Machine-learning estimates for real and hypothetical materials (not simulated directly):

Formula; Symmetry; Functional; Surface energy per unit area [J m⁻²]
C10H8N2O2 (001); C2/c; ML-r²SCAN+rVV10; 0.17
C7H5ClN2O3 (011); P2_1/c; ML-r2SCAN; 0.09
EuPd2 (111); Fd-3m; ML-r2SCAN; 1.21
RbHoBr4 (110); C2/c; ML-r2SCAN; 0.11
Dy4GaSbS9 (122); Aea2; ML-r2SCAN; 0.60
WB6O12 (011); Pnnm; ML-r2SCAN; 0.37
Zr4Cd3Co (0001); R32; ML-r2SCAN; 1.37
Rb4Ba4Al3CrAu8 (10-11); P6_3mc; ML-r2SCAN; 0.43